ML estimates for possibly hypothetical materials.

Ni2NGe4 (R-3m) / ML-r²SCAN / plasmonic quality −ε1/ε2 at 633 nm 0.06
VMoRh6 (P4/mmm) / ML-r²SCAN / plasmonic quality −ε1/ε2 at 633 nm 0.19
Zr4IrPt (P4/mcc) / ML-r²SCAN / plasmonic quality −ε1/ε2 at 633 nm 0.19
Se2Au (I4/mmm) / ML-r²SCAN / plasmonic quality −ε1/ε2 at 633 nm 0.51
BaMgNi2Ga (I-4m2) / ML-r²SCAN / plasmonic quality −ε1/ε2 at 633 nm 0.46
PtTa2Rh (P4mm) / ML-r²SCAN / plasmonic quality −ε1/ε2 at 633 nm 0.02
Zr5Au4Fe (P4/mmm) / ML-r²SCAN / plasmonic quality −ε1/ε2 at 633 nm 0.33
Sr5Cd7In3Rh2 (Cm) / ML-r²SCAN / plasmonic quality −ε1/ε2 at 633 nm 0.45